Learned estimates of DFT results

Cu(111) on a HfSiO4(100) substrate by ML-r2SCAN+rVV10 (remark: this method failed a lab check) => work of separation W_sep 0.83 J/m2
SrCa2Al12Ga6(103) in P42/mnm by ML-r²SCAN => surface energy γ 0.84 J/m2
Co3Sc/a-Al2O3 by ML-r²SCAN (remark: a learned potential made the glass; this method failed a lab check) => effective work function of the metal on the dielectric 3.72 eV
interface of Si with GaAsSb (Sb content 12.5%) on a (110) Si0.5Ge0.5 substrate by ML-HSE06 with spin–orbit coupling (remark: this method failed a lab check) => valence-band offset (Si minus GaAs0.875Sb0.125) -0.51 eV
Bi3SbO7 in P-1, Te on the Sb site (Te_Sb) by ML-r2SCAN with HSE06 band edges (remark: further charges may be stable) => ε(+/0) − Ev 2.39 eV
amorphous Nb0.68Si0.24Bi0.08O2.3 by ML-r2SCAN+rVV10 (remark: a learned potential made the glass) => ΔEf -2.78 eV per atom
SrNp2F11 in Ibam by ML-HSE06 => estimated band gap Eg 0.04 eV
amorphous Sc0.51Y0.49O1.5 by ML-r2SCAN+rVV10 (remark: a learned potential made the glass) => mass per unit volume 4.55 g cm⁻³
Ca2Pt6GaB in R-3m by ML-r²SCAN => heat of formation -0.80 eV per atom
MgNiCrO(PO4)2 in Pnma by ML-HSE06 => estimated band gap Eg 2.64 eV
Pm-3m BaZrO3(100) on I41/amd SrCrO4(101) by ML-r2SCAN+rVV10 with HSE06 band edges => valence-band offset (BaZrO3 minus SrCrO4) 1.36 eV
Cd7ZnTe8 in F-43m, In on the Cd site (In_Cd) by ML-HSE06 (remark: further charges may be stable) => ε(+/0) − Ev 1.61 eV
Ti4Sn2Pd3O in P4/n by ML-r²SCAN => Drude plasma energy ħΩ_p 1.96 eV
trigonal Ag2F(01-11) contact on monoclinic Pb2O3(10-1) by ML-r2SCAN+rVV10 with HSE06 band edges (remark: this method failed a lab check) => n-type SBH 0.37 eV
P42/mnm MgH2(100) on I-42m Cu2WS4(001) by ML-r2SCAN+rVV10 (remark: this method failed a lab check) => work of separation W_sep 0.24 J/m2
SrYInCuO5 in C2 by ML-PBE0 => ion-clamped dielectric constant 4.12
Be3SeS2 in Cc, Al on Be's site by ML-HSE06 (remark: further charges may be stable) => ε(+/0) − Ev 3.59 eV
Fr2CaBr4 in Pnma by ML-r²SCAN => r2SCAN electronic dielectric constant 2.72
CaAsF5 in P21/c by ML-r²SCAN => estimated band gap Eg 5.63 eV
PbNi37O38 in R-3 by ML-r2SCAN+U => effective mass (holes) 3.9 m_e
Fm-3m PaN(100) on Pnma BaSi2O5(100) by ML-r2SCAN+rVV10 with HSE06 band edges (remark: this method failed a lab check) => n-type SBH 0.84 eV
GeMo2N4 in Pnma by ML-PBEsol => bulk elastic modulus 232 GPa
FeNi6Pt in P4/mmm, (111) surface by ML-r²SCAN => work function 4.70 eV
Lu3Mg4(001) in Amm2 by ML-r²SCAN => work function 3.41 eV